Rough figures, taken from calculations and perturbed at random

{"formula": "β-Ga2O3", "sg": "C2/m", "case": "Li on Ga's site next to a vacancy of O", "xc": "approximate DFT-HSE06", "charge-state transition level (+2/+1) referenced to the VBM [eV]": 0.54}
{"formula": "monoclinic hafnium oxide", "case": "(Mg_Hf + Mg_Hf) complex", "xc": "approximate DFT-HSE06", "remark": "Mg_Hf–Mg_Hf(-4) may not be converged", "charge-state transition level (−2/−4) referenced to the VBM [eV]": 1.59}
{"formula": "HfZrO4", "sg": "Pc", "case": "Al on Zr's site next to N on O's site, an ordered alloy", "xc": "approximate DFT-HSE06", "remark": "the host may rearrange around Al_Zr–N_O(+4)", "charge-state transition level (+4/+3) referenced to the VBM [eV]": 1.08}
{"formula": "alpha-Al2O3", "sg": "R-3c", "case": "Si on Al's site next to a vacancy of O", "xc": "approximate DFT-HSE06", "remark": "Si_Al–v_O can rearrange into a lower defect", "charge-state transition level (−1/−2) referenced to the VBM [eV]": 6.6}
{"formula": "4H-silicon carbide", "case": "(Si_C + Si_C) complex", "xc": "approximate DFT-HSE06", "charge-state transition level (+2/+1) referenced to the VBM [eV]": 1.11}
{"formula": "wurtzite aluminum nitride", "case": "(Sc_Al + v_N) complex", "xc": "approximate DFT-HSE06", "remark": "at or just beyond a band edge in HSE06", "charge-state transition level (−2/−3) referenced to the VBM [eV]": 5.82}
{"formula": "α-quartz silica", "sg": "P3₂21", "case": "(Zr_Si + Hᵢ) complex", "xc": "approximate DFT-HSE06", "charge-state transition level (+1/−1) referenced to the VBM [eV]": 4.88}
{"formula": "monoclinic zirconia", "case": "(Ca_Zr + Nb_Zr) complex", "xc": "approximate DFT-HSE06", "charge-state transition level (−1/−2) referenced to the VBM [eV]": 4.18}
{"formula": "diamond cubic silicon", "case": "(In_Si + Oᵢ) complex", "xc": "approximate DFT-HSE06", "acceptor ionization energy (0/−1) [eV]": 0.59}
{"formula": "α-gallium nitride", "case": "(C_N + Sn_Ga) complex", "xc": "approximate DFT-HSE06", "charge-state transition level (+1/0) referenced to the VBM [eV]": -0.02}